Machine-learning estimates, not calculations

Crystal & Functional & Work per unit area to separate the interface into two free surfaces [J m-2] \\
\hline
Pnma MoO3(100) on C2/c BiO2(100) & estimated r2SCAN+rVV10 & 0.24 \\
AlP(111)A [F$\bar{4}$3m]/SbI$_{3}$(0001) [R$\bar{3}$] interface & estimated r2SCAN+rVV10 & 0.61 \\
V$_{2}$B$_{3}$(010) [Cmcm]/Pm(0001) [P6$_{3}$/mmc] interface & estimated r2SCAN+rVV10 & 3.24 \\
Ru(0001) [P6$_{3}$/mmc]/PaIr$_{3}$(100) [Pm$\bar{3}$m] interface & estimated r2SCAN+rVV10 & 4.93 \\